Surrogate-model predictions

With estimated r2SCAN+rVV10, we obtain for Im-3m Na(110) on I4/mcm Ta5Ge3(110) a W$_{sep}$ of 1.45 J m-2.
Calculations on Cmcm LaRh(010) on Pm-3m TaIr3(100) with estimated r2SCAN+rVV10 yield a W$_{sep}$ of 3.32 J m-2.
Calculations on Re(0001) on B-ended MoB2(0001) (rhombohedral MoB2 structure) with estimated r2SCAN+rVV10 (remark: this method has passed no lab check, and failed one on pairs that react) yield a W$_{sep}$ of 4.55 J m-2.
Calculations on I41/amd TiO2(112) on R-3c Ga2O3(10-11) with estimated r2SCAN+rVV10 yield a W$_{sep}$ of 1.2 J m-2.
Calculations on a Fm$\bar{3}$m HfC(100)/P6$_{3}$/mmc Tm(0001) junction with estimated r2SCAN+rVV10 yield a W$_{sep}$ of 2.72 J m-2.
Calculations on a Fm$\bar{3}$m MgSe(100)/Fm$\bar{3}$m KH(110) junction with estimated r2SCAN+rVV10 yield a W$_{sep}$ of 0.59 J m-2.
Calculations on a P312 SrGeTeO$_{6}$(11$\bar{2}$2)/R$\bar{3}$m RbTmO$_{2}$(10$\bar{1}$4) junction with estimated r2SCAN+rVV10 yield a W$_{sep}$ of 0.91 J m-2.
With estimated r2SCAN+rVV10, we obtain for I41/amd Zr9S2(001) on P4/mmm K2PdCl4(001) (remark: this method failed a lab check: work of separation) a W$_{sep}$ of 1.77 J m-2.
Calculations on a Pnma PtGe(101)/P4$_{2}$/mnm CoGa$_{3}$(111) junction with estimated r2SCAN+rVV10 yield a W$_{sep}$ of 2.26 J m-2.
Calculations on P-31m Ta2N(0001) on Pm-3m LaPd3(111) with estimated r2SCAN+rVV10 yield a W$_{sep}$ of 3.88 J m-2.
Calculations on a C2/m CuAl(10$\bar{1}$)/P4/nmm ThOSe(001) junction with estimated r2SCAN+rVV10 (remark: this method failed a lab check: work of separation) yield a W$_{sep}$ of 0.74 J m-2.
With estimated r2SCAN+rVV10, we obtain for a NiAl(110) coating on LiCl(110) (remark: this method failed a lab check: a work of adhesion's change between two substrates) a W$_{sep}$ of 0.36 J m-2.
With estimated r2SCAN+rVV10, we obtain for a P$\bar{3}$m1 MgO$_{2}$H$_{2}$(0001)/P$\bar{3}$m1 CaZn$_{2}$P$_{2}$(0001) junction a W$_{sep}$ of 0.38 J m-2.
With estimated r2SCAN+rVV10, we obtain for a P6/mmm YCu$_{5}$(10$\bar{1}$0)/P6$_{3}$/mmc La(0001) junction a W$_{sep}$ of 2.44 J m-2.
With estimated r2SCAN+rVV10, we obtain for a Pnma NiSi(011)/P6$_{3}$/mmc Sr(10$\bar{1}$1) junction a W$_{sep}$ of 2.26 J m-2.
Calculations on an Ag(001) coating on RuO$_{2}$(100) with estimated r2SCAN+rVV10 (remark: this method has passed no lab check, and failed one on pairs that react) yield a W$_{sep}$ of 1.31 J m-2.
With estimated r2SCAN+rVV10, we obtain for Pnma PdGe(011) on R-3m SnSb2Te4(0001) (remark: this method failed a lab check: work of separation) a W$_{sep}$ of 0.59 J m-2.
Calculations on a P6$_{3}$/mmc AuSn(10$\bar{1}$0)/P$\bar{3}$m1 CaMg$_{2}$As$_{2}$(0001) junction with estimated r2SCAN+rVV10 (remark: this method failed a lab check: work of separation) yield a W$_{sep}$ of 0.86 J m-2.
With estimated r2SCAN+rVV10, we obtain for a Pm$\bar{3}$m MgAu(110)/P6$_{3}$/mmc WB$_{2}$(0001) junction a W$_{sep}$ of 3.39 J m-2.
Calculations on I4/mcm Ta2Ni(101) on P63/mmc Sr(10-11) with estimated r2SCAN+rVV10 yield a W$_{sep}$ of 2.06 J m-2.
Calculations on a R$\bar{3}$c IrF$_{3}$(10$\bar{1}$4)/P$\bar{3}$1m CdAs$_{2}$O$_{6}$(10$\bar{1}$2) junction with estimated r2SCAN+rVV10 yield a W$_{sep}$ of 1.61 J m-2.
Calculations on a P$\bar{6}$m2 TaN(10$\bar{1}$0)/Pnma PdSi(011) junction with estimated r2SCAN+rVV10 yield a W$_{sep}$ of 1.52 J m-2.
Calculations on a P$\bar{3}$m1 Ta$_{2}$C(10$\bar{1}$0)/Fm$\bar{3}$m PtIn$_{2}$(111) junction with estimated r2SCAN+rVV10 yield a W$_{sep}$ of 2.98 J m-2.
With estimated r2SCAN+rVV10, we obtain for a P6/mmm YCu$_{5}$(11$\bar{2}$1)/Fm$\bar{3}$m NdSb(100) junction a W$_{sep}$ of 1.87 J m-2.